# Output of a DFT surrogate (not calculations)

Task: estimate the ML-RPBE result for the AlV2Ti(221) surface [P4/mmm, tetragonal].
Answer: adsorption energy of CO by RPBE -2.62 eV

Task: estimate the ML-r²SCAN+D3 result for amorphous Ge–Sb–Se–S (19 at.% Ge, 7 at.% Sb, 8 at.% Se and 66 at.% S) (remark: a learned potential made the glass).
Answer: predicted gap without tail states 2.16 eV

Task: estimate the ML-r²SCAN+rVV10 with HSE06 band edges result for a film of MoSe2(0001) on GaAs(110).
Answer: valence offset (film less substrate) -0.13 eV

Q: What does ML-r2SCAN give for SrSiRuO5 [C2/c, monoclinic]?
A: The mean electron effective mass is 1.46 m_e.

Task: estimate the ML-r2SCAN result for the Rh4Sc3Ge13(110) surface [Pm-3n, cubic].
Answer: surface energy 0.98 J/m2

Task: estimate the ML-r2SCAN result for Rh4Pt2IrV5 [C2/m, monoclinic].
Answer: predicted band gap 0.00 eV

Q: What does ML-r²SCAN+rVV10 give for AgGeSb [R3m]?
A: The shear modulus is 15.2 GPa.

Task: estimate the ML-r²SCAN+rVV10 result for a neutral iodine vacancy (VI) in SbAu3I4Cl24 [Pm, monoclinic] (I-rich).
Answer: formation energy 1.09 eV